Estimated by a model fitted to DFT

ML-r2SCAN+rVV10 run on film of tetragonal Mo5Ge3(110) on cubic V3Sn(110) finished: work of separation = 5.29 J/m²
ML-r2SCAN+rVV10 run on Im-3m Ta(111) on Fm-3m ZrN(100) finished: work of separation = 3.17 J/m²